Surrogate-model predictions

{"formula": "2H-AlN", "case": "indium–oxygen complex (In_Al–O_N)", "xc": "ML-HSE06", "remark": "shallow levels aren't counted", "E_CBM - E(-/+) [eV]": 0.99}
{"formula": "diamond-cubic Ge", "sg": "Fd-3m", "case": "beryllium–manganese complex (Be_Ge–Mn_i)", "xc": "ML-estimated HSE06", "binding energy E_b for Be_Ge^{2-} + Mn_i^{2+} → (Be_Ge–Mn_i)^{0} (positive if bound) [eV]": 1.48}
{"formula": "3C-SiC", "case": "germanium–titanium complex (Ge_Si–Ti_C)", "xc": "ML-HSE06", "binding energy E_b for Ge_Si^{0} + Ti_C^{2+} → (Ge_Si–Ti_C)^{2+} (positive if bound) [eV]": 0.22}
{"formula": "hexagonal BN", "case": "lanthanum–phosphorus complex (La_B–P_B)", "xc": "ML-estimated HSE06", "remark": "shallow levels aren't counted", "E(0/+) - E_VBM [eV]": 3.07}
{"formula": "wurtzite ZnO", "case": "iodine–titanium complex (I_O–Ti_Zn)", "xc": "ML-predicted HSE06", "binding energy E_b for I_O^{+} + Ti_Zn^{2+} → (I_O–Ti_Zn)^{3+} (positive if bound) [eV]": -1.04}
{"formula": "2H-WS2", "case": "niobium–niobium complex (Nb_W–Nb_W)", "xc": "surrogate HSE06", "binding energy E_b for Nb_W^{-} + Nb_W^{-} → (Nb_W–Nb_W)^{2-} (positive if bound) [eV]": -0.63}
{"formula": "Si", "sg": "Fd-3m", "case": "In migration by the vacancy mechanism, diamond-cubic, on Si's site, paired with a vacancy of Si, charge +1", "xc": "ML-predicted r²SCAN", "migration barrier [eV]": 2.09}
{"formula": "theta-Al2O3", "sg": "C2/m", "case": "carbon–hafnium complex (C_O–Hf_Al)", "xc": "ML-HSE06", "remark": "shallow levels aren't counted", "E(3+/4+) - E_VBM [eV]": 1.29}
{"formula": "cubic CdTe", "case": "fluorine–gallium complex (F_Te–Ga_Cd)", "xc": "surrogate HSE06", "remark": "shallow levels aren't counted", "E(0/2+) - E_VBM [eV]": 1.07}
{"formula": "zinc-blende ZnSe", "case": "B dopant on a Zn site neighboring a Nb dopant on a Zn site", "xc": "ML-HSE06", "binding energy E_b for neutral pair from neutral constituents (positive if bound) [eV]": 0.68}
{"formula": "monoclinic HfO2", "sg": "P2_1/c", "case": "lithium–hydrogen complex (Li_Hf–H_i)", "xc": "ML-HSE06", "binding energy E_b for neutral pair from neutral constituents (positive if bound) [eV]": 5.42}
{"formula": "La2O3", "sg": "P-3m1", "case": "selenium–vacancy pair moving on the oxygen sublattice, hexagonal, q=0", "xc": "surrogate r²SCAN", "migration barrier [eV]": 2.73}
{"formula": "CuAu-type In0.5Ga0.5As", "case": "defect pair of beryllium incorporated on the gallium sublattice and the vanadium interstitial, ordered alloy structure", "xc": "ML-HSE06", "remark": "shallow levels aren't counted", "E(+/2+) - E_VBM [eV]": 0.33}
{"formula": "β-Ga2O3", "sg": "C2/m", "case": "N on O's site next to interstitial N", "xc": "ML-predicted HSE06", "remark": "shallow levels aren't counted", "E(2+/3+) - E_VBM [eV]": 0.98}
{"formula": "ordered Hf0.5Zr0.5O2", "sg": "Pc", "case": "tantalum hopping between interstitial positions, ordered ferroelectric, q=+2", "xc": "ML-estimated HSE06", "migration barrier [eV]": 2.41}
{"formula": "bixbyite In2O3", "sg": "Ia-3", "case": "Al on In's site next to Mo on In's site", "xc": "surrogate HSE06", "binding energy E_b for Al_In^{0} + Mo_In^{2+} → (Al_In–Mo_In)^{2+} (positive if bound) [eV]": 0.13}
{"formula": "CaF2", "sg": "Fm-3m", "case": "germanium hopping between interstitial positions, fluorite-type, q=+4", "xc": "estimated r²SCAN", "migration barrier [eV]": 2.33}
{"formula": "C", "sg": "Fd-3m", "case": "Au on C's site next to Si on C's site", "xc": "estimated HSE06", "binding energy E_b for neutral pair from neutral constituents (positive if bound) [eV]": 1.1}
{"formula": "zinc-blende GaAs", "sg": "F-43m", "case": "iodine–antimony complex (I_As–Sb_Ga)", "xc": "ML-estimated HSE06", "binding energy E_b for I_As^{0} + Sb_Ga^{2+} → (I_As–Sb_Ga)^{2+} (positive if bound) [eV]": 0.27}
{"formula": "CoSi2", "sg": "Fm-3m", "case": "Zn migration by the vacancy mechanism, fluorite-type, on Si's site, paired with a vacancy of Si", "xc": "surrogate r²SCAN", "migration barrier [eV]": 1.81}
{"formula": "zinc-blende InP", "case": "gallium–phosphorus complex (Ga_P–P_In)", "xc": "ML-estimated HSE06", "binding energy E_b for Ga_P^{0} + P_In^{2+} → (Ga_P–P_In)^{2+} (positive if bound) [eV]": 1.26}
{"formula": "rutile GeO2", "sg": "P4_2/mnm", "case": "chlorine–copper complex (Cl_i–Cu_i)", "xc": "ML-estimated HSE06", "binding energy E_b for Cl_i^{-} + Cu_i^{+} → (Cl_i–Cu_i)^{0} (positive if bound) [eV]": 1.19}
{"formula": "monoclinic ZrO2", "sg": "P21/c", "case": "Nb on Zr's site next to Zn on Zr's site", "xc": "estimated HSE06", "binding energy E_b for neutral pair from neutral constituents (positive if bound) [eV]": 3.05}
{"formula": "sinoite (Si2N2O)", "case": "aluminum–chlorine complex (Al_Si–Cl_O)", "xc": "estimated HSE06", "binding energy E_b for Al_Si^{-} + Cl_O^{-} → (Al_Si–Cl_O)^{2-} (positive if bound) [eV]": -0.39}